formula; space group; system; theory; remark; (0/1−) acceptor level above the valence band [eV]
ZnGa2S4; I-4; Mg_Ga center; ML-r²SCAN with HSE06 band edges; further charges may be stable; 0.67
Ba2Si3O8; P2_1/c; Al_Si center; ML-r²SCAN with HSE06 band edges; further charges may be stable; 1.36
ordered CaS0.6Se0.4; I-4m2; Li_Ca center; ML-hybrid DFT (HSE06); further charges may be stable; 0.43
TaBi2AsO8; P2/c; V_As center; ML-hybrid DFT (HSE06); further charges may be stable; 0.97
Y2Al2Tl2Ge2S9; Cm; Sb on Ge's site; ML-hybrid DFT (HSE06); further charges may be stable; 1.50
Bi8VSi7O28; P1; O_i center; ML-DD-RSH-CAM; further charges may be stable; 2.11
ZnCdB2Se4; Pna2_1; V_Se center; ML-DD-RSH-CAM; further charges may be stable; 2.14
Ag2CdSiS4; I-42m; Pr_Cd center; ML-DD-RSH-CAM; "further charges may be stable; 4f levels left out"; 2.63
ZrOSe; P4/nmm; V_Se center; ML-hybrid DFT (HSE06); further charges may be stable; 1.68
Ag2SnTe2S; Cmc2_1; N_Te center; ML-r²SCAN+rVV10 with HSE06 band edges; further charges may be stable; 0.09
Ga4GeSb2Te; I-42m; Mg on Ga's site; ML-hybrid DFT (HSE06); further charges may be stable; 0.02
SiS2; P21/c; P on Si's site; ML-r²SCAN with HSE06 band edges; further charges may be stable; 2.58
NaPbLu5O9; P2_1/c; Na_Pb center; ML-r²SCAN with HSE06 band edges; further charges may be stable; 0.76
ordered GaAs0.5P0.5; R3m; Mg_Ga center; ML-r²SCAN with HSE06 band edges; further charges may be stable; 0.03
KCu3Te2; C2/m; H_i center; ML-r²SCAN with HSE06 band edges; further charges may be stable; 0.27
Sr3Ga2P4; C2/c; Mg on Ga's site; ML-r²SCAN with HSE06 band edges; further charges may be stable; 0.03